Estimated by a model fitted to DFT

orthorhombic ScGe2(010) grown on cubic Si(111) by ML-predicted r2SCAN+rVV10 (remark: this method failed a lab check: work of separation) → work of separation 2.44 J m-2
CuAu(101) on TiB(101) (FeB structure) by ML-predicted r2SCAN+rVV10 (remark: this method has passed no lab check, and failed one on pairs that react) → work of separation 2.98 J m-2
orthorhombic FeAl3Si2(110) grown on rhombohedral AlF3(0001) by ML-predicted r2SCAN+rVV10 (remark: this method failed a lab check: work of separation) → work of separation 0.91 J m-2
monoclinic TaSb2(001) grown on orthorhombic Pd3S(001) by ML-predicted r2SCAN+rVV10 → work of separation 3.1 J m-2